ML-DFT (r2SCAN) gives CaHf7O15 (P1) an electronic part of the relative permittivity (εel) of 4.40.

ML-DFT (r2SCAN) predicts that HgZn3S4 (P-43m) has an ion-clamped dielectric constant (r²SCAN) of 6.12.

ML-DFT (r2SCAN) predicts that Ca2HfO4 (C2/m) has an ion-clamped dielectric constant (r²SCAN) of 3.49.

ML-r²SCAN and HSE06 gives Ba2CuPaO6 (I4/m) an electronic part of the relative permittivity (εel) of 5.40.